Estimates from a network trained on simulations for known or invented materials (not calculations):

Ir3Lu/a-Al2O3 gate stack, with 2 O/nm² at the interface; ML-r2SCAN (remark: a learned potential made the glass; this method failed a lab check); Φm,eff 4.37 eV
crystalline AlTaC2 on amorphous ZrO2 with 4.5 O/nm² between them; ML-r2SCAN (remark: a learned potential made the glass; this method failed a lab check); Φm,eff 3.73 eV
Sb3Si on amorphous Al2O3 with 2 O/nm² between them; ML-r2SCAN (remark: a learned potential made the glass; this method failed a lab check); Φm,eff 4.66 eV
crystalline PbC/a-Al2O3 gate stack; ML-r2SCAN (remark: a learned potential made the glass; this method failed a lab check); Φm,eff 4.08 eV
CuRu on amorphous SiO2; ML-r2SCAN (remark: a learned potential made the glass; this method failed a lab check); Φm,eff 4.11 eV
HfTl/a-Al2O3 gate stack, with 4.5 O/nm² at the interface; ML-r2SCAN (remark: a learned potential made the glass; this method failed a lab check); Φm,eff 4.06 eV
Pt3Ta/a-SiO2 gate stack; ML-r2SCAN (remark: a learned potential made the glass; this method failed a lab check); Φm,eff 4.69 eV
crystalline TiW on amorphous ZrO2; ML-r2SCAN (remark: a learned potential made the glass; this method failed a lab check); Φm,eff 3.72 eV
AgTa/a-Al2O3 gate stack; ML-r2SCAN (remark: a learned potential made the glass; this method failed a lab check); Φm,eff 3.92 eV
NiTa/a-ZrO2 gate stack, with 7 O/nm² at the interface; ML-r2SCAN (remark: a learned potential made the glass; this method failed a lab check); Φm,eff 4.12 eV
Al3Pt/a-HfSiO4 gate stack; ML-r2SCAN (remark: a learned potential made the glass; this method failed a lab check); Φm,eff 3.95 eV
RuW/a-ZrO2 gate stack, with 4.5 O/nm² at the interface; ML-r2SCAN (remark: a learned potential made the glass; this method failed a lab check); Φm,eff 4.50 eV